Estimated by a model fitted to DFT

- P4132 Ta3Al2C(100) on R-3m Y2C(10-14): ML-predicted r2SCAN+rVV10 interface separation energy 3 J/m²
- dimolybdenum boride (001) on tantalum arsenide (001): ML-predicted r2SCAN+rVV10 interface separation energy 5.5 J/m²
- C2/m CuAl(001) on I4/mmm Ba2ZnN2(001): ML-predicted r2SCAN+rVV10 (remark: this method failed a lab check: work of separation) interface separation energy 1.5 J/m²
- Pnma InSbS3(001) on P63mc AlN(10-10): ML-predicted r2SCAN+rVV10 interface separation energy 1 J/m²